Task: estimate the ML-r2SCAN result for Ga2SeTe2 in No. 9 (at 300 K).
Answer: isotopically pure lattice thermal conductivity 3.00 W/(m K)

Task: estimate the ML-r2SCAN result for LiGaO2 in No. 141.
Answer: mean lattice thermal conductivity with one isotope of each element at 300 K by the Boltzmann equation in r2SCAN 9.1 W/(m K)

Q: What does ML-r2SCAN give for Cs2GaH18C18 in No. 2 (temperature: 300)?
A: The mean lattice thermal conductivity with one isotope of each element at 300 K by the Boltzmann equation in r2SCAN is 1.10 W/(m K).

Task: estimate the ML-r2SCAN result for Mg4ZrAs4 in No. 63 (temperature: 300).
Answer: mean lattice thermal conductivity with one isotope of each element at 300 K by the Boltzmann equation in r2SCAN 1.70 W/(m K)

Task: estimate the ML-r2SCAN+rVV10 result for Ba3ScBiSb2 in No. 12.
Answer: mean lattice thermal conductivity with one isotope of each element at 300 K by the Boltzmann equation in r2SCAN 0.91 W/(m K)

Q: What does ML-r2SCAN give for Cs2Zn2O3 in R-3m (temperature: 300)?
A: The mean lattice thermal conductivity with one isotope of each element at 300 K by the Boltzmann equation in r2SCAN is 1.56 W/(m K).

Task: estimate the ML-r2SCAN+U result for Mg2MnSnO6 in No. 146 (at 300 K).
Answer: isotopically pure lattice thermal conductivity 14.3 W/(m K)

Task: estimate the ML-r2SCAN result for FrBi(SO4)2 in R-3 (at 300 K).
Answer: isotopically pure lattice thermal conductivity 0.80 W/(m K)

Task: estimate the ML-r2SCAN result for Ga4As2O11 in No. 14.
Answer: mean lattice thermal conductivity with one isotope of each element at 300 K by the Boltzmann equation in r2SCAN 5.9 W/(m K)

Q: What does ML-r2SCAN+rVV10 give for ZnInGaSiP4 in No. 82 (temperature: 300)?
A: The mean lattice thermal conductivity with one isotope of each element at 300 K by the Boltzmann equation in r2SCAN is 29.1 W/(m K).

Q: What does ML-r2SCAN+rVV10 give for CaNbO4 in P4/mbm (at 300 K)?
A: The isotopically pure lattice thermal conductivity is 3.9 W/(m K).

Task: estimate the ML-r2SCAN result for Al2SiO5 in No. 155.
Answer: mean lattice thermal conductivity with one isotope of each element at 300 K by the Boltzmann equation in r2SCAN 23.0 W/(m K)

Task: estimate the ML-r2SCAN+rVV10 result for Hg3In2Se5S in R3 (temperature: 300).
Answer: mean lattice thermal conductivity with one isotope of each element at 300 K by the Boltzmann equation in r2SCAN 0.48 W/(m K)

Task: estimate the ML-r2SCAN+rVV10 result for SbAlO3 in No. 148 (at 300 K).
Answer: isotopically pure lattice thermal conductivity 29.1 W/(m K)

Task: estimate the ML-r2SCAN result for NaTl2Ag3Hg3Te6 in No. 12 (temperature: 300).
Answer: mean lattice thermal conductivity with one isotope of each element at 300 K by the Boltzmann equation in r2SCAN 0.240 W/(m K)

Q: What does ML-r2SCAN+U give for AgIrPO4 in No. 62 (at 300 K)?
A: The isotopically pure lattice thermal conductivity is 2.86 W/(m K).